Compound & Functional & Remark & Φ$_{m}$,eff [eV] \\
\hline
amorphous HfO$_{2}$ covered by crystalline Ru$_{3}$Ti & ML-r2SCAN meta-GGA & a learned potential made the glass; this method failed a lab check & 4.3 \\
crystalline Ni3W on amorphous HfO2 & ML-r2SCAN meta-GGA & a learned potential made the glass; this method failed a lab check & 4.3 \\
amorphous ZrO$_{2}$ covered by Ru$_{3}$Al & ML-r2SCAN meta-GGA & a learned potential made the glass; this method failed a lab check & 4.3 \\
amorphous HfSiO$_{4}$ covered by crystalline HfC, with 4.5 interfacial O atoms per nm² & ML-r2SCAN meta-GGA & a learned potential made the glass; this method failed a lab check & 3.9 \\
crystalline ScTa on amorphous Al2O3 & ML-r2SCAN meta-GGA & a learned potential made the glass; this method failed a lab check & 3.5 \\
amorphous HfO$_{2}$ covered by crystalline Mo$_{3}$AlN$_{4}$ & ML-r2SCAN meta-GGA & a learned potential made the glass; this method failed a lab check & 3.8 \\
Al3W on amorphous Al2O3 with 4.5 O/nm² between them & ML-r2SCAN meta-GGA & a learned potential made the glass; this method failed a lab check & 3.8 \\
amorphous SiO$_{2}$ covered by Au$_{3}$Mn & ML-r2SCAN meta-GGA & a learned potential made the glass; this method failed a lab check & 4.6 \\
V3Ag on amorphous SiO2 & ML-r2SCAN meta-GGA & a learned potential made the glass; this method failed a lab check & 3.9 \\
crystalline Re3Zn on amorphous Al2O3 & ML-r2SCAN meta-GGA & a learned potential made the glass; this method failed a lab check & 4.6 \\
amorphous SiO$_{2}$ covered by PtIr & ML-r2SCAN meta-GGA & a learned potential made the glass; this method failed a lab check & 5.1 \\
Sr on amorphous SiO2 & ML-r2SCAN meta-GGA & a learned potential made the glass; this method failed a lab check & 2.9 \\
amorphous ZrO$_{2}$ covered by crystalline HfTi, with 7 interfacial O atoms per nm² & ML-r2SCAN meta-GGA & a learned potential made the glass; this method failed a lab check & 3.5 \\
amorphous Al$_{2}$O$_{3}$ covered by NbIn & ML-r2SCAN meta-GGA & a learned potential made the glass; this method failed a lab check & 4.2 \\
crystalline HfMoC2 on amorphous HfSiO4 with 4.5 O/nm² between them & ML-r2SCAN meta-GGA & a learned potential made the glass; this method failed a lab check & 4.2 \\
amorphous ZrO$_{2}$ covered by crystalline AlNb, with 7 interfacial O atoms per nm² & ML-r2SCAN meta-GGA & a learned potential made the glass; this method failed a lab check & 3.8 \\